# Output of a DFT surrogate (not calculations)

Q: What does ML-r2SCAN meta-GGA give for the (111) Co<sub>2</sub>MnSb surface [Fm-3m, No. 225]?
A: The work function φ is 4.1 eV.

Task: estimate the ML-r2SCAN meta-GGA result for CrAsS [Pmn21].
Answer: average lattice thermal conductivity κ<sub>L</sub> at room temperature without isotope scattering (Boltzmann transport equation, r2SCAN) 23 W m-1 K-1

Task: estimate the ML-r2SCAN meta-GGA result for tellurium pentoxide [P3<sub>1</sub>, No. 144].
Answer: bulk modulus 57 GPa

Task: estimate the ML-r²SCAN+rVV10 result for Fm-3m Ag(111) on P63cm YInO3(10-10) (remark: this method failed a lab check).
Answer: work of separation 1.0 J/m2

Task: estimate the ML-HSE06 + SOC result for AlAs0.625Sb0.375/In0.875Ga0.125As0.125P0.875 on GaAs0.375P0.625(001) (remark: this method failed a lab check).
Answer: ΔE<sub>v</sub> (AlAs<sub>0.625</sub>Sb<sub>0.375</sub> relative to In<sub>0.875</sub>Ga<sub>0.125</sub>As<sub>0.125</sub>P<sub>0.875</sub>) 0.4 eV

Task: estimate the ML-r2SCAN meta-GGA result for PbLa<sub>2</sub>RhO<sub>6</sub> [P2<sub>1</sub>/c, No. 14].
Answer: electron effective mass 3 mₑ

Task: estimate the ML-r2SCAN meta-GGA result for Rh2NiGe [Fm-3m].
Answer: predicted band gap 0.0 eV

Task: estimate the ML-r2SCAN meta-GGA result for NiP<sub>2</sub>S<sub>6</sub> [C2, No. 5].
Answer: clamped-ion permittivity ε<sub>∞</sub> computed with the r2SCAN functional 12

Task: estimate the ML-r²SCAN+rVV10 result for bilayer CrOBr (remark: this method failed a lab check).
Answer: work of separation 0.25 J/m2

Q: What does ML-r²SCAN+rVV10 give for Fm-3m NaBr(100) on I-42d SiO2(110), fit 4 (remark: this method failed a lab check)?
A: The work of separation is 0.9 J/m2.

Task: estimate the ML-r²SCAN+rVV10 with HSE06 band edges result for cubic Gd<sub>2</sub>Ti<sub>2</sub>O<sub>7</sub>(110) deposited on orthorhombic Sb<sub>2</sub>Se<sub>3</sub>(101), lattice match 2 (remark: 4f levels left out).
Answer: ΔE<sub>v</sub> (Gd<sub>2</sub>Ti<sub>2</sub>O<sub>7</sub> relative to Sb<sub>2</sub>Se<sub>3</sub>) -2.1 eV

Task: estimate the ML-HSE06 hybrid DFT result for La<sub>5</sub>Au<sub>2</sub>Bi<sub>3</sub>Mg<sub>2</sub> [P-3m1, No. 164].
Answer: predicted band gap 0.0 eV

Task: estimate the ML-r2SCAN meta-GGA result for Sr<sub>2</sub>RhIrSb<sub>2</sub> [Pmmm, No. 47].
Answer: electrical resistivity at 300 K 45 μΩ-cm

Task: estimate the ML-r²SCAN with HSE06's shift result for Si–Ba–Al–O glass (28.2 at.% Si, 6.4 at.% Ba, 1.1 at.% Al and 64.3 at.% O) (remark: a learned potential made the glass; this method failed a lab check).
Answer: predicted Tauc optical gap 6.5 eV

Task: estimate the ML-r2SCAN meta-GGA result for PbRu<sub>2</sub>O<sub>6</sub> [P-42<sub>1</sub>m, No. 113].
Answer: predicted band gap 0.0 eV

Task: estimate the ML-HSE06 hybrid DFT result for SrMgAl<sub>4</sub>S<sub>8</sub> [C2/c, No. 15].
Answer: predicted band gap 4.2 eV

Task: estimate the ML-r²SCAN with hybrid band edges result for amorphous Hf0.8Zr0.2O1.22N0.52 on GaN (remark: a learned potential made the glass; this method failed a lab check).
Answer: electron tunneling barrier 1.0 eV

Q: What does ML-r²SCAN+rVV10 give for Mg<sub>5</sub>SnCl<sub>12</sub> [C2/m, No. 12]?
A: The effective mass of holes is 3.1 mₑ.

Task: estimate the ML-r2SCAN meta-GGA result for amorphous SiO2/HfO2 with an oxide layer of 75% Li and 25% Zr (remark: a learned potential made the glass; this method failed a lab check; the HfO2 is largely crystalline).
Answer: change in threshold voltage -0.74 V

Task: estimate the ML-r²SCAN+rVV10 with HSE06 band edges result for 1L HfSe<sub>2</sub> on a Pt(100) electrode (remark: this method failed a lab check).
Answer: Schottky barrier to the conduction band 0.5 eV

Q: What does ML-r²SCAN+rVV10 give for BaY<sub>4</sub>Se<sub>6</sub> [Cmcm, No. 63]?
A: The ħω_p is 2.6 eV.

Q: What does ML-r²SCAN+rVV10 give for cubic PrPt<sub>2</sub>(111)/cubic Si(111) (remark: this method failed a lab check)?
A: The work of separation is 3.2 J/m2.

Task: estimate the ML-r²SCAN+rVV10 result for Nd10Ir4O3 [I4/mmm].
Answer: ħω_p 2.8 eV

Task: estimate the ML-r²SCAN+rVV10 with HSE06 band edges result for cubic SrSe(100) deposited on trigonal HfSe<sub>2</sub>(0001), lattice match 2.
Answer: ΔE<sub>v</sub> (SrSe relative to HfSe<sub>2</sub>) 0.5 eV